Rough figures, taken from calculations and perturbed at random

According to approximate HSE06, the O vacancy beside substitutional N on the O sublattice in polar orthorhombic HfO2 (Pca21) (remark: a level of N_O–v_O may be missing) has an energy gain upon N_O(-1) + v_O(+1) → N_O–v_O(0) of 0.32 eV.

According to approximate HSE06, S on O's site next to interstitial Ga in beta-Ga2O3 (remark: S_O–Ga_i(+7) may not be converged; S_O(+4) may not be converged; the host may rearrange around S_O(+4)) has a pair binding energy at total charge +7 of -2.76 eV.

According to approximate HSE06, O at a S site paired with Ti substituting for Mo in bulk 2H-MoS2 has a binding energy at E_F = mid-gap of 0.6 eV.

At the approximate HSE06 level, Zn on the Al site beside a C atom occupying an Al site in α-Al2O3 (R-3c) shows an energy released by the reaction C_Al(+2) + Zn_Al(+1) → C_Al–Zn_Al(+3) of 0.65 eV.

According to approximate HSE06, As substituting for Ge directly beside an interstitial H atom in rutile GeO2 has a charge-conserving binding energy for As_Ge(+1) + H_i(+1) → As_Ge–H_i(+2) of -0.01 eV.

At the approximate HSE06 level, a single Cl atom replacing C paired with one C atom in place of a host Si atom at nearest-neighbour distance in 4H-SiC (P63mc) (remark: C_Si–Cl_C can rearrange into a lower defect) shows a binding energy (positive if they attract) (C_Si(0) + Cl_C(+1) → C_Si–Cl_C(+1)) of 2.48 eV.

According to approximate HSE06, As in place of one Si atom paired with Ge at a Si site in alpha-quartz SiO2 (P3221) has a reaction energy gain for As_Si(+1) + Ge_Si(0) → As_Si–Ge_Si(+1) of 0.4 eV.

According to approximate HSE06, the nearest-neighbour pair of C at a site normally held by N and B occupying one Ga site in wurtzite GaN has a binding energy (attraction positive) for B_Ga(0) + C_N(0) → B_Ga–C_N(0) of 0.58 eV.

At the approximate HSE06 level, the Cl_O-F_i complex in baddeleyite (ZrO2) (remark: F_i can rearrange into a lower defect) shows a pair binding energy at total charge 0 of 0.76 eV.

At the approximate HSE06 level, the Al_C-V_C complex in C (Fd-3m) shows a binding energy evaluated at mid-gap of 6.54 eV.

According to approximate HSE06, substitutional Al on the Si site and Al occupying one Si site on neighbouring sites in orthorhombic Si2N2O has an association energy for Al_Si(-1) + Al_Si(-1) → Al_Si–Al_Si(-2) of -1.29 eV.

At the approximate HSE06 level, N on O's site next to interstitial H in bixbyite Y2O3 (remark: the host may rearrange around N_O–H_i(+5); N_O–H_i(+5) may not be converged) shows a binding energy (positive if they attract) (N_O(+4) + H_i(+1) → N_O–H_i(+5)) of -1.57 eV.

According to approximate HSE06, a complex of F substituting for O and F at a site normally held by O at nearest-neighbour separation in HfZrO4 (Pc) (an ordered alloy) has a binding energy of the neutral pair of 0.11 eV.

At the approximate HSE06 level, substitutional C on the N site immediately neighbouring an empty Al lattice site in wurtzite AlN (remark: C_N–v_Al(+5) can rearrange into a lower defect; C_N–v_Al(+5) may not be converged; C_N–v_Al can rearrange into a lower defect; C_N(+4) may not be converged; v_Al can rearrange into a lower defect) shows a charge-conserving binding energy for C_N(+4) + v_Al(+1) → C_N–v_Al(+5) of 6.95 eV.

According to approximate HSE06, the H interstitial as a nearest neighbour of one Na atom in place of a host Cu atom in Cu2O (Pn-3m) has a binding energy (attraction positive) for Na_Cu(0) + H_i(0) → Na_Cu–H_i(0) of -0.29 eV.

At the approximate HSE06 level, the nearest-neighbour configuration of N substituting for O and the F_O substitutional defect in hexagonal La2O3 (remark: the host may rearrange around F_O–N_O(+6); F_O–N_O(+6) may not be converged; the host may rearrange around N_O(+5); N_O(+5) may not be converged) shows a defect-pair binding energy for F_O(+1) + N_O(+5) → F_O–N_O(+6) of -0.47 eV.

According to approximate HSE06, B on N's site next to a vacancy of N in h-BN (P63/mmc) has a Fermi-level-dependent binding energy at mid-gap of 1.4 eV.

At the approximate HSE06 level, substitutional nitrogen on the oxygen sublattice next to a vacant indium site in InGaZnO4 (P2/m) (an ordered alloy) shows a stabilization energy of the pair in N_O(0) + v_In(-3) → N_O–v_In(-3) of -0.25 eV.

According to approximate HSE06, As on Te's site next to a vacancy of Cd in zinc-blende CdTe (remark: As_Te–v_Cd can rearrange into a lower defect) has a complex binding energy for total charge -2 of 0.54 eV.

At the approximate HSE06 level, the nearest-neighbour configuration of one Si atom in place of a host Ga atom and one S atom in place of a host As atom in zinc-blende GaAs (F-43m) shows a complex binding energy for total charge +2 of -0.47 eV.

According to approximate HSE06, O on Se's site next to P on Se's site in 2H-WSe2 (P63/mmc) has a binding energy at E_F = mid-gap of 0.46 eV.

At the approximate HSE06 level, Sn on Zn's site next to interstitial H in wurtzite ZnO shows an association energy for Sn_Zn(+1) + H_i(+1) + e⁻ → Sn_Zn–H_i(+1) of 0.73 eV.

At the approximate HSE06 level, S on Si's site next to interstitial Cl in silicon shows a pair binding energy at total charge +1 of 2.02 eV.

At the approximate HSE06 level, a Zr_In substitution beside Ga at an In site in bixbyite In2O3 shows a binding energy (positive if they attract) (Fermi level at mid-gap) of 0.54 eV.